Learned estimates of DFT results for materials that may not exist (not calculations):

We ran ML-r2SCAN+rVV10 and HSE06 on BaP2Au3F24 (P-1) and found that its high-frequency dielectric constant is 2.46.
We ran ML-r2SCANh on ZnMgSiTe4 (I-4) and found that its high-frequency dielectric constant is 6.94.
When In2MnF6 (Imma) is calculated with ML-HSE06 hybrid DFT, the high-frequency dielectric constant is 2.69.
We ran ML-r2SCAN meta-GGA on TaMgLaCaO6 (Cm) and found that its ion-clamped dielectric constant (r²SCAN) is 4.17.
When HgTi3CaBaO9 (P-1) is calculated with ML-r2SCANh, the high-frequency dielectric constant is 4.50.
When HfScRb2O3N (Pmm2) is calculated with ML-r2SCAN meta-GGA, the high-frequency dielectric constant is 4.35.
We ran ML-r2SCAN meta-GGA on SiGePtS6 (Imm2) and found that its ion-clamped dielectric constant (r²SCAN) is 7.95.
We ran ML-r2SCAN meta-GGA on CaTa2O6 (calcium metatantalate) (Pbcn) and found that its high-frequency dielectric constant is 4.07.
We ran ML-r2SCAN and r2SCAN+rVV10 on AlGa4CuTe8 (P-42m) and found that its high-frequency dielectric constant is 10.1.
When Zr3TiN4Cl4 (Aem2) is calculated with ML-r2SCAN meta-GGA, the high-frequency dielectric constant is 5.65.
When SrFeC2O6 (P-31c) is calculated with ML-HSE06, on the structure from r2SCAN+U, the high-frequency dielectric constant is 2.78.
We ran ML-r2SCAN meta-GGA on CdNaCl3 (R3c) and found that its high-frequency dielectric constant is 2.99.
When GaSrBaF7 (P21/c) is calculated with ML-r2SCAN meta-GGA, the ion-clamped dielectric constant (r²SCAN) is 2.27.
When PaK3Cs2S5 (P2/m) is calculated with ML-r2SCAN meta-GGA, the ion-clamped dielectric constant (r²SCAN) is 3.82.
We ran ML-HSE06 hybrid DFT on LiBeH3 (Pm-3m) and found that its high-frequency dielectric constant is 3.71.
When GaBiO3 (C2/c) is calculated with ML-r2SCAN meta-GGA, the high-frequency dielectric constant is 5.09.
When NdBa2PO6 (Fm-3m) is calculated with ML-HSE06 hybrid DFT, the high-frequency dielectric constant is 3.81.
We ran ML-r2SCAN meta-GGA on In2BCN4 (P2/c) and found that its high-frequency dielectric constant is 6.07.
We ran ML-r2SCAN meta-GGA on Sc4Ba3O9 (R-3) and found that its ion-clamped dielectric constant (r²SCAN) is 4.29.
When FeMnO3 (R3c) is calculated with ML-HSE06, on the structure from r2SCAN+U, the high-frequency dielectric constant is 6.98.
When Al4ZrO8 (C2/m) is calculated with ML-r2SCAN meta-GGA, the ion-clamped dielectric constant (r²SCAN) is 3.19.
When UScSr2S6 (P21/c) is calculated with ML-HSE06 hybrid DFT, the high-frequency dielectric constant is 5.92.
We ran ML-r2SCAN meta-GGA on AlGeTaO6 (P42nm) and found that its high-frequency dielectric constant is 4.30.
We ran ML-HSE06, on the structure from r2SCAN on Cs5Ti2Cu3O11 (Cmcm) and found that its ion-clamped dielectric constant from the HSE06 hybrid functional is 3.32.
We ran ML-HSE06 hybrid DFT on PtK2N2O5F6 (C2/c) and found that its high-frequency dielectric constant is 2.32.
We ran ML-r2SCAN meta-GGA on TiLi8O6 (R-3) and found that its high-frequency dielectric constant is 3.39.
We ran ML-HSE06 hybrid DFT on ScAsO4 (I41/amd) and found that its high-frequency dielectric constant is 3.56.
When KSrBi (P-62m) is calculated with ML-r2SCAN and r2SCAN+rVV10, the high-frequency dielectric constant is 8.1.
We ran ML-r2SCAN and r2SCAN+rVV10 on La3GaPtSe6O2 (I4) and found that its high-frequency dielectric constant is 9.1.
We ran ML-r2SCAN meta-GGA on MoPoTe (P63mc) and found that its high-frequency dielectric constant is 17.4.
When Be2GeSiN4 (P21) is calculated with ML-r2SCAN meta-GGA, the high-frequency dielectric constant is 4.53.
We ran ML-r2SCAN meta-GGA on OsCoSiP7 (Pc) and found that its ion-clamped dielectric constant (r²SCAN) is 17.5.